formula  symmetry  system  functional  result
Ag2CdGeSeS3  Pc, No. 7  temperature: 300 K  ML-r²SCAN+rVV10  kL (no isotope scattering) 0.42 W m-1 K-1
chalcopyrite CaGeN2  -  temperature: 300 K  ML-r2SCAN meta-GGA  kL (no isotope scattering) 7.3 W m-1 K-1
Cs2TiUO6  Fm-3m, No. 225  temperature: 300  ML-r2SCAN meta-GGA  mean κ_lat at 300 K with no phonon–isotope scattering (r2SCAN phonon BTE) 4.4 W m-1 K-1
GdVO4  I41/a  temperature: 300  ML-r2SCAN meta-GGA  mean κ_lat at 300 K with no phonon–isotope scattering (r2SCAN phonon BTE) 6.4 W m-1 K-1
RaThBr6  Pmma, No. 51  temperature: 300 K  ML-r²SCAN+rVV10  kL (no isotope scattering) 0.70 W m-1 K-1
Cu2GaRhO4  C2/m, No. 12  temperature: 300  ML-r2SCAN meta-GGA  mean κ_lat at 300 K with no phonon–isotope scattering (r2SCAN phonon BTE) 36 W m-1 K-1
OAgF6  R-3  at 300 K  ML-r²SCAN+U  kL (no isotope scattering) 2.51 W m-1 K-1
Ca3BiO3I3  P-62m, No. 189  temperature: 300 K  ML-r2SCAN meta-GGA  kL (no isotope scattering) 1.33 W m-1 K-1